Estimates, from a fitted model

# ML-estimated high-frequency dielectric constant; ML-estimated enthalpy of formation [eV/at.]; ML-estimated Young's modulus [GPa]; ML-estimated thermal conductivity [W/(m K)]; ML-estimated atomic volume [Å³/atom]
BN0.97O0.03: 3.90, -1.36, 485, 206, 7.67
terbium lanthanum oxide TbLaO3: 4.22, -3.81, 172, 2.17, 15.37
gallium aluminum oxide Ga2.28Al0.57O4: 3.48, -2.50, 235, 10.1, 10.22
Pt0.97S1.98Ti0.02: 15.5, -0.38, 86, 52, 18.32
Ba5SiF6O4: 2.68, -3.76, 75, 1.39, 17.97
Mn7AsO12: 4.91, -1.97, 134, 3.76, 10.84
NaCl0.8F0.2: 2.26, -2.25, 39.6, 4.54, 20.5
samarium nickel oxide Sm2NiO4: 4.67, -3.02, 184, 2.97, 12.60
Al0.64In0.1287C0.0013Ga0.23N: 4.55, -1.20, 267, 12.4, 11.26
cadmium zinc arsenide Cd0.89Zn0.11As2: 11.1, -0.10, 57, 1.70, 25.1
YbMgBO4: 3.18, -3.28, 193, 5.8, 10.47
niobium nickel sulfide Nb2NiS5 (space group Cmcm, #63): 23.0, -1.00, 78, 3.76, 18.52
Sb2Co0.7Fe0.3S4: 11.0, -0.36, 48.1, 1.22, 21.3
LiCl0.1I0.9: 3.67, -1.46, 29.9, 0.87, 26.3
lutetium niobium selenide LuNbSe4: 9.5, -1.29, 60, 1.75, 24.1
Cd2NiBr2O2: 4.21, -1.18, 50.1, 2.16, 18.92